Estimates, from a fitted model

For each compound: ML-estimated highest zone-center phonon frequency [wavenumbers]; ML-estimated heat of formation [eV per atom]; ML-estimated characteristic Debye temperature [K]; ML-estimated bulk modulus K [GPa]; ML-estimated room-temperature thermal conductivity [W/m·K]
Mg2As1.9V0.1O7 (C2/m) | 1021, -2.17, 534, 106, 4.91
ZnCaTm2SO8 | 1063, -2.95, 408, 116, 1.56
HoCoSe3 | 241, -1.19, 244, 70, 1.52
IrHfTe4 | 204, -0.59, 178, 41.5, 2.14
Ba0.23Sr0.77MoO4 (I4_1/a, #88) | 887, -2.68, 337, 65, 3.19
CrCs2Cl4 (I4/mmm, #139) | 296, -1.93, 156, 17.1, 0.71
FeMg2F6 | 551, -3.39, 555, 99, 4.08
Cs2RuBr6 (Fm-3m) | 238, -1.24, 110, 11.6, 0.56
Cr1.75Nd0.25FeTe4 (C2/m) | 241, -0.42, 207, 46.0, 1.30
TiRu2Al2O8 | 815, -2.44, 608, 190, 3.88
CaNb2Sr3O9 | 825, -3.25, 464, 124, 2.12
RuRb2C2 | 1719, 0.07, 185, 29.8, 2.26
Rb2Cd3Se4O12 | 815, -1.32, 245, 35.0, 1.21
V0.87Mo0.13O2 | 871, -2.43, 542, 138, 2.63
Ga4Na9P3Se18 | 430, -0.84, 184, 23.8, 0.79
CuRbTe5 | 188, -0.31, 143, 19.9, 0.68